Estimated by a model fitted to DFT

compound  theory  remark  work of separation (WoS) [J m⁻²]
MoSi2 (110) (I4/mmm) on a Pd (110) (Fm-3m) substrate  ML-predicted r²SCAN+rVV10  -  4.3
LaSb (100) (Fm-3m) on a MgS (100) (Fm-3m) substrate  ML-predicted r²SCAN+rVV10  this method failed a lab check: work of separation  0.4
Sb2TeSe2 (0001) (R3m) on a Ca3V2O8 (100) (C2/m) substrate  ML-predicted r²SCAN+rVV10  -  0.3
FePt (101) (P4/mmm) on a CrO2 (101) (P4_2/mnm) substrate  ML-predicted r²SCAN+rVV10  -  2.4